rhombohedral Y3SbO6 [R-3, No. 148]
functional: ML-r²SCAN
remark: without LO-TO splitting
highest-frequency Γ mode without LO–TO splitting: 603 cm⁻¹

monoclinic AgMg2InSe4 [Cm, No. 8]
functional: ML-r²SCAN+rVV10
bulk modulus B0: 48 GPa